Estimated by a model fitted to DFT

When BaPd (010) on monoclinic alumina (100) is calculated with ML-estimated r²SCAN+rVV10 (remark: this method failed a lab check: work of separation), the W$_{sep}$ is 0.47 J m-2.
When magnesium (10$\bar{1}$1) on monoclinic molybdenum dioxide (10$\bar{1}$) is calculated with ML-estimated r²SCAN+rVV10, the W$_{sep}$ is 2.37 J m-2.
We ran ML-estimated r²SCAN+rVV10 on Pt$_{2}$Te$_{3}$ (0001) on boron subarsenide (0001) (remark: this method failed a lab check: work of separation) and found that its W$_{sep}$ is 1.26 J m-2.
When zirconium trialuminide (101) on iridium (110) is calculated with ML-estimated r²SCAN+rVV10, the W$_{sep}$ is 5.75 J m-2.
We ran ML-estimated r²SCAN+rVV10 on zirconium nitride (100) on Nb$_{4}$AlC$_{3}$ (0001) and found that its W$_{sep}$ is 2.45 J m-2.
We ran ML-estimated r²SCAN+rVV10 on Pnma FeB(001) on F-43m BeSe(110) (remark: this method failed a lab check: work of separation) and found that its W$_{sep}$ is 0.74 J m-2.
We ran ML-estimated r²SCAN+rVV10 on Ba$_{2}$BiSbO$_{6}$ (01$\bar{1}$2) on orthorhombic calcium stannate (010) and found that its W$_{sep}$ is 1.07 J m-2.
When Ta$_{2}$Se (001) on PtAl (100) is calculated with ML-estimated r²SCAN+rVV10, the W$_{sep}$ is 0.9 J m-2.
When LaPt$_{2}$ (111) on niobium diantimonide (10$\bar{1}$) is calculated with ML-estimated r²SCAN+rVV10, the W$_{sep}$ is 2.21 J m-2.
When KDyS$_{2}$ (0001) on RbLuSe$_{2}$ (11$\bar{2}$0) is calculated with ML-estimated r²SCAN+rVV10, the W$_{sep}$ is 0.4 J m-2.
We ran ML-estimated r²SCAN+rVV10 on fluorite-structured thorium dioxide (111) covered by calcium (111) (remark: this method failed a lab check: a work of adhesion's change between two substrates) and found that its W$_{sep}$ is 0.98 J m-2.
We ran ML-estimated r²SCAN+rVV10 on molybdenum monocarbide (11$\bar{2}$0) on lithium bromide (100) (remark: this method failed a lab check: work of separation) and found that its W$_{sep}$ is 0.67 J m-2.